Estimates from a network trained on simulations (not calculations)

ML-r2SCAN run on Ga1 Rh6 Ti5 (113) surface [#123] finished: surface energy = 2.01 J/m2